# Predictions of a model fitted to DFT for real and hypothetical materials (not simulated directly)

rhombohedral Mn3ScHf2P4N2 in No. 166 | ML-r2SCAN | shear modulus: 81 GPa
Ca2Ir2GaGe in P4 | ML-r2SCAN | shear modulus: 39.3 GPa
rhombohedral Zn2SeO5 in No. 166 | ML-r2SCAN | shear modulus: 46.7 GPa
orthorhombic CoRhO4B in No. 62 | ML-r2SCAN+U | shear modulus: 73 GPa
monoclinic MnTi3Gd5SbO17 in No. 7 | ML-r2SCAN | shear modulus: 79 GPa
tetragonal PbMg3Cs6CI13 in No. 122 | ML-r2SCAN | shear modulus: 5.1 GPa
trigonal W3Al7Sc2N15 in No. 156 | ML-r2SCAN | shear modulus: 97 GPa
hexagonal Fe2ThGeC in No. 194 | ML-r2SCAN | shear modulus: 70 GPa
RbSn2I4Br in P21/c | ML-r2SCAN | shear modulus: 4.9 GPa
monoclinic Ni3Al7Ti14Te29 in No. 8 | ML-r2SCAN+rVV10 | shear modulus: 31.3 GPa
monoclinic La4NaK3Se8 in No. 13 | ML-r2SCAN+rVV10 | shear modulus: 21.0 GPa
monoclinic TiCa2Se4 in No. 8 | ML-r2SCAN+rVV10 | shear modulus: 23.5 GPa
tetragonal ThTl6CaOCl7 in No. 123 | ML-r2SCAN+rVV10 | shear modulus: 11.4 GPa
Zr3TaAl2C2 in P3m1 | ML-r2SCAN | shear modulus: 107 GPa
tetragonal Rh6Sb2Cu in No. 123 | ML-r2SCAN | shear modulus: 81 GPa
cubic Zn4C in No. 221 | ML-r2SCAN | shear modulus: 56 GPa